Estimates for ideal, clean interfaces

Ni(111) on Mo5Si3(101) (W5Si3 structure); ML-predicted r2SCAN+rVV10 (remark: this method has passed no lab check, and failed one on pairs that react); work of separation: 4.26 J/m²
Pm-3m VTc(111) on Pm-3m RuAl(100); ML-predicted r2SCAN+rVV10; work of separation: 5.97 J/m²
Cmcm BaPd(111) on Fd-3m LiGa(111); ML-predicted r2SCAN+rVV10; work of separation: 1.1 J/m²
AlP(110) on CuScO₂(112̄0); ML-predicted r2SCAN+rVV10; work of separation: 1.31 J/m²
PtSi(101) on SrAl₄O₇(110); ML-predicted r2SCAN+rVV10 (remark: this method failed a lab check: work of separation); work of separation: 1.52 J/m²
Fm-3m Co2FeAl(100) on I4/mmm Ba2ZrS4(001); ML-predicted r2SCAN+rVV10 (remark: this method failed a lab check: work of separation); work of separation: 1.43 J/m²
Ta₂AlC(0001) on TaS₂(0001); ML-predicted r2SCAN+rVV10; work of separation: 2.91 J/m²
Ba₂ZrO₄(110) on Si₂N₂O(100); ML-predicted r2SCAN+rVV10; work of separation: 3.18 J/m²